Surrogate-model predictions for materials that may not exist.

[ML-r2SCAN meta-GGA] YSc2Zr2 (P4/mbm): Drude plasma energy ħΩ_p = 2.56 eV
[ML-r2SCAN, from the Fermi surface] Cu11Zn (P2/m): mean free-carrier plasma frequency ωpl = 8.27 eV
[ML-r2SCAN meta-GGA] Hf₃Al₅ (P-1): Drude plasma energy ħΩ_p = 3.19 eV
[ML-r2SCAN meta-GGA] Cr₆AgPoTe₁₃ (P4₂/mmc): Drude plasma energy ħΩ_p = 2.25 eV
[ML-r2SCAN meta-GGA] LaYCuMg (F-43m): Drude plasma energy ħΩ_p = 3.58 eV
[ML-r2SCAN meta-GGA] Zn2Co9Mo2Pt3 (P4/mmm): Drude plasma energy ħΩ_p = 3.12 eV
[ML-r2SCAN meta-GGA] FrHgF5 (Imma): Drude plasma energy ħΩ_p = 1.41 eV
[ML-r2SCAN meta-GGA] Sr2MgAu3Sn4 (P-4m2): Drude plasma energy ħΩ_p = 4.53 eV
[ML-r2SCAN meta-GGA] Mn₂Co (Pnma): Drude plasma energy ħΩ_p = 2.12 eV
[ML-r2SCAN meta-GGA] Ba₆Sr₆NiSiSb₄ (P-62m): Drude plasma energy ħΩ_p = 0.68 eV
[ML-r2SCAN meta-GGA] Ba₂Ca₃Zn₄ (P2₁/c): Drude plasma energy ħΩ_p = 2.02 eV
[ML-r2SCAN meta-GGA] Sr₉Mg₃InGe₅Pd (I-4): Drude plasma energy ħΩ_p = 1.47 eV
[ML-r2SCAN meta-GGA] La₄In₈Sn₁₀Au (Pmm2): Drude plasma energy ħΩ_p = 3.52 eV
[ML-r2SCAN meta-GGA] CaAl (Pbcm): Drude plasma energy ħΩ_p = 2.36 eV
[ML-r2SCAN meta-GGA] Ir₂Rh₃Zn (P4/mmm): Drude plasma energy ħΩ_p = 6.32 eV
[ML-r2SCAN, from the Fermi surface] TiCoCu (Pnma): mean free-carrier plasma frequency ωpl = 2.97 eV
[ML-r2SCAN meta-GGA] Pd3Ag2La9 (Immm): Drude plasma energy ħΩ_p = 2.14 eV
[ML-r2SCAN meta-GGA] praseodymium disilicide (PrSi₂) (I4₁/amd): Drude plasma energy ħΩ_p = 5.27 eV
[ML-r2SCAN meta-GGA] Pd₄GaAl₃ (R-3m): Drude plasma energy ħΩ_p = 7.68 eV
[ML-r2SCAN meta-GGA] Ti₃TaAl₈ (Imm2): Drude plasma energy ħΩ_p = 3.07 eV
[ML-r2SCAN meta-GGA] CuAg₄Ga₄ (I4/mmm): Drude plasma energy ħΩ_p = 7.31 eV
[ML-r2SCAN+rVV10, from the Fermi surface] AcPdIn (Pnma): mean free-carrier plasma frequency ωpl = 2.85 eV
[ML-r2SCAN meta-GGA] Mg₂RhPd₃ (R-3m): Drude plasma energy ħΩ_p = 4.20 eV
[ML-r2SCAN, from the Fermi surface] Ni2Si (P63/mmc): mean free-carrier plasma frequency ωpl = 5.56 eV